These calculated values have been blurred a little, so none is exact

{"formula": "α-quartz SiO2", "sg": "P3221", "case": "B on Si's site next to Zr on Si's site", "xc": "approximate HSE06", "binding energy at E_F = mid-gap [eV]": 0.55}